Neural-network predictions for materials that may not exist (not calculations)

Compound, Symmetry, Method, Cohesive energy [eV atom⁻¹]
MgZr(SO4)3, R3c, ML-r2SCAN, 5.06
KSrVSe4, P21/m, ML-r²SCAN+rVV10, 4.08
Ir3HfMg2, "Cmmm, #65", ML-r2SCAN, 5.99
CaHf2ZrN4, R-3m, ML-r2SCAN, 6.85
GeRh12, R-3, ML-r2SCAN, 5.38
Tl7LaRb14Cs7I3Br42, "P-1, #2", ML-r²SCAN+rVV10, 2.91
Cs2HgI2Br2, I-4m2, ML-r²SCAN+rVV10, 2.49
Pd2ScAs2, "P4/nmm, #129", ML-r2SCAN, 4.24
Hf4Nb2SiW4C8, "P4/nmm, #129", ML-r2SCAN, 7.78
HfTeS, "P21/m, #11", ML-r²SCAN+rVV10, 5.44
CdYCsCl6, "P312, #149", ML-r²SCAN+rVV10, 3.77
AlFe3Ta2Sb, "R3m, #160", ML-r2SCAN, 5.28